Machine-learning estimates, not calculations

Task: estimate the ML-estimated r2SCAN+rVV10 result for Pnma PtSi(100) on Fm-3m Fe3Al(111).
Answer: work of separation 4.36 J/m²

Q: What does ML-estimated r2SCAN+rVV10 give for Zr2Si (101) on a HfB2 (11-20) substrate?
A: The work of separation is 3.74 J/m².

Q: What does ML-estimated r2SCAN+rVV10 give for TaC (100) on a ThOSe (001) substrate (remark: this method failed a lab check: work of separation)?
A: The work of separation is 0.68 J/m².

Q: What does ML-estimated r2SCAN+rVV10 give for TmIn3 (100) on a ZnSe2 (100) substrate (remark: this method failed a lab check: work of separation)?
A: The work of separation is 2.25 J/m².

Q: What does ML-estimated r2SCAN+rVV10 give for C2/m NbSb2(001) on P-3m1 Mg3Sb2(10-11) (remark: this method failed a lab check: work of separation)?
A: The work of separation is 1.31 J/m².

Task: estimate the ML-estimated r2SCAN+rVV10 result for ErSb (100) on a Zr2Si (101) substrate.
Answer: work of separation 1.92 J/m²

Task: estimate the ML-estimated r2SCAN+rVV10 result for LaCuO3 (11-20) on a BiGaO3 (001) substrate (remark: this method failed a lab check: work of separation).
Answer: work of separation 1.39 J/m²

Task: estimate the ML-estimated r2SCAN+rVV10 result for MnPt (110) on a ZnWO4 (110) substrate (remark: this method failed a lab check: work of separation).
Answer: work of separation 1.55 J/m²

Task: estimate the ML-estimated r2SCAN+rVV10 result for Si3Ge (112) [diamond structure (110)] on a ZnAs (010) substrate.
Answer: work of separation 1.97 J/m²

Q: What does ML-estimated r2SCAN+rVV10 give for Pnma Sr3GeO(001) on R-3m Cs2O(0001)?
A: The work of separation is 0.35 J/m².

Q: What does ML-estimated r2SCAN+rVV10 give for Ag (111) on a SiO2 (101) (I-42d) substrate (remark: this method failed a lab check: work of separation)?
A: The work of separation is 1.59 J/m².

Task: estimate the ML-estimated r2SCAN+rVV10 result for BeO (11-20) on a NaF (100) substrate.
Answer: work of separation 1.04 J/m²

Q: What does ML-estimated r2SCAN+rVV10 give for CuSe2 (010) on a Te2SO7 (010) substrate (remark: this method failed a lab check: work of separation)?
A: The work of separation is 0.09 J/m².

Q: What does ML-estimated r2SCAN+rVV10 give for Ta2C (10-10) on a RbCaF3 (100) substrate (remark: this method failed a lab check: work of separation)?
A: The work of separation is 1.5 J/m².

Task: estimate the ML-estimated r2SCAN+rVV10 result for CuAu(101) on TiSi-ended Ti5Si3(0001) (Mn5Si3 structure) (remark: this method has passed no lab check, and failed one on pairs that react).
Answer: work of separation 2.96 J/m²

Q: What does ML-estimated r2SCAN+rVV10 give for Cu (100) on a MgTe (10-10) substrate (remark: this method failed a lab check: work of separation)?
A: The work of separation is 1.11 J/m².

Task: estimate the ML-estimated r2SCAN+rVV10 result for Ir2P (110) on a Mo3Al2C (110) substrate.
Answer: work of separation 4.26 J/m²

Task: estimate the ML-estimated r2SCAN+rVV10 result for Fd-3m NdMg2(100) on P-6m2 NbN(10-12).
Answer: work of separation 3.62 J/m²

Q: What does ML-estimated r2SCAN+rVV10 give for Nb3Al2C (100) on a SrGeO3 (10-1) substrate (remark: this method failed a lab check: work of separation)?
A: The work of separation is 1.78 J/m².

Task: estimate the ML-estimated r2SCAN+rVV10 result for TiAl(101) on Sn-ended Ti2SnC(0001) (211 MAX structure) (remark: this method has passed no lab check, and failed one on pairs that react).
Answer: work of separation 2.8 J/m²

Task: estimate the ML-estimated r2SCAN+rVV10 result for Cmcm YSi(111) on Fm-3m Th(111).
Answer: work of separation 2.04 J/m²

Q: What does ML-estimated r2SCAN+rVV10 give for Co2AlSi2 (11-20) on an Y4C5 (010) substrate?
A: The work of separation is 2.65 J/m².

Q: What does ML-estimated r2SCAN+rVV10 give for MgI2 (0001) on a NiCl2 (0001) substrate?
A: The work of separation is 0.21 J/m².

Task: estimate the ML-estimated r2SCAN+rVV10 result for TiAl (101) on a rhombohedral LaAlO3 (11-20) substrate (remark: this method failed a lab check: work of separation).
Answer: work of separation 1.78 J/m²